Compound & Space group & Functional & Effective mass of electrons [m₀] \\
\hline
CsRb7Mn8Cu8Se16 & Pna21 & ML-r2SCAN meta-GGA & 0.72 \\
Li4Gd4Sb4Ir3Rh & C2/c & ML-r2SCAN meta-GGA & 0.92 \\
K8ThMo9S42 & P21 & ML-r2SCAN meta-GGA & 12.9 \\
Er2Mo4SO14 & P-1 & ML-r2SCAN meta-GGA & 5.0 \\
Ga2Se2O7 & C2/c & ML-r2SCAN meta-GGA & 1.55 \\
BiCdNpO6 & P-31c & ML-r2SCAN meta-GGA & 22.5 \\
KNa2B3O6 & P312 & ML-r2SCAN meta-GGA & 0.59 \\
RaMgCl4 & I41/a & ML-r2SCAN+rVV10 & 0.39 \\